A fitted model's guesses

In2O(NH)(OH)F (space group P21) by ML-HSE06+D3 -> predicted bandgap 3.09 eV
Ca2N on CdZnTe2(001) by ML-r²SCAN -> interfacial energy -1.49 J m-2
YHf2Mo6C3N3 (space group F-43m) by ML-r²SCAN -> predicted bandgap 0.00 eV
BaGe(PO4)2 (space group C2/m), (11-2) surface, from the bulk band edges by ML-r²SCAN -> VBM depth below vacuum 8.12 eV
a-Ge-Te (42 at.% Te, balance Ge) by ML-r2SCAN+rVV10 (remark: a learned potential made the glass) -> density 5.48 g/cc
Cs2Ba2Cd2Ge4Pt5 (space group P-3m1), (0001) surface by ML-r²SCAN -> work function Φ 1.53 eV
C6H5N3O2 (space group P212121) by ML-r²SCAN (remark: without LO-TO splitting) -> highest-frequency Γ mode without LO–TO splitting 3197 cm-1
P63/mmc Pt2B(0001) on Pa-3 MgSe2(100) by ML-r2SCAN+rVV10 (remark: this method failed a lab check) -> work per unit area to separate the interface into two free surfaces 1.65 J m-2
ZnPd2SrSe4 (space group I-42m) by ML-r2SCAN+rVV10 -> plasma energy ħω_p 1.23 eV
a-SiAlZrBON (16.3 at.% Si, 15.2 at.% Al, 4.2 at.% Zr, 2.3 at.% B, 52.2 at.% O and 9.9 at.% N) by ML-r2SCAN with HSE06's shift (remark: a learned potential made the glass; this method failed a lab check) -> predicted Tauc gap energy ET 4.78 eV
Zr2NbScCa2O10 (space group P-1) by ML-PBE0 -> high-frequency dielectric constant 3.90
Lu2SiO5(10-1) (C2/c) on Ag2O(100) (Pn-3m) by ML-r2SCAN+rVV10 (remark: this method failed a lab check) -> work per unit area to separate the interface into two free surfaces 1.45 J m-2